Estimates for ideal, clean interfaces

ML-predicted r²SCAN+rVV10 gives a Pt3Si(11-1)/Ta4AlC3(0001) junction a work of separation per unit area of 5.2 J/m2. ML-predicted r²SCAN+rVV10 gives a MnPt(001)/LaSn3(110) junction a work of separation per unit area of 2.59 J/m2.